According to ML-HSE06 with spin–orbit coupling, In0.1875Ga0.8125As0.375Sb0.625/In0.375Al0.625As0.8125Sb0.1875 on AlSb(001) (remark: this method failed a lab check) has a valence band step from In0.375Al0.625As0.8125Sb0.1875 to In0.1875Ga0.8125As0.375Sb0.625 of 0.44 eV.

At the ML-r2SCAN meta-GGA level, amorphous Ni65Sr23Al12 oxide (remark: a learned potential made the glass) shows a static relative permittivity of 11.9.

According to ML-r2SCAN meta-GGA, CaO6V2 (C2/c, monoclinic) has an E_f of -2.81 eV atom⁻¹.

At the ML-r2SCAN meta-GGA level, the (001) surface plane of NbO20P4V3 (P-1, triclinic) (from the bulk band edges) shows an ionization energy of 8.75 eV.